Li<sub>9</sub>Mo<sub>13</sub>O<sub>24</sub> (lithium molybdenum oxide) [C2/m, #12], single Mo ↔ Li site swap, charge: 0 by ML-r2SCAN+U -> energy to exchange two nearby atoms 1.68 eV
Pd5SnGe [P4/mmm], Pd and Sn on each other's sites, charge: 0 by ML-r2SCAN -> energy to exchange two nearby atoms 2.50 eV
LiCr<sub>5</sub>C<sub>9</sub>Se<sub>8</sub> [C2/m, #12], single Cr ↔ C site swap, charge: 0 by ML-r2SCAN -> energy to exchange two nearby atoms 3.85 eV
Ba<sub>5</sub>OS<sub>4</sub> [R-3m, #166], single Ba ↔ S site swap, charge: 0 by ML-r2SCAN -> energy to exchange two nearby atoms 7.40 eV
ScZr<sub>2</sub>Zn<sub>9</sub> intermetallic [R-3m, #166], single Zr ↔ Zn site swap, charge: 0 by ML-r2SCAN -> energy to exchange two nearby atoms 1.77 eV
HfPd<sub>5</sub>Zn intermetallic [P4/mmm, #123], single Pd ↔ Hf site swap, charge: 0 by ML-r2SCAN -> energy to exchange two nearby atoms 1.83 eV
Ti<sub>2</sub>SnO<sub>5</sub> (titanium tin oxide) [R3m, #160], single Ti ↔ O site swap, charge: 0 by ML-r2SCAN -> energy to exchange two nearby atoms 8.56 eV
Sc<sub>4</sub>TaRh<sub>5</sub> intermetallic [P4/mmm, #123], single Sc ↔ Ta site swap, charge: 0 by ML-r2SCAN -> energy to exchange two nearby atoms -0.20 eV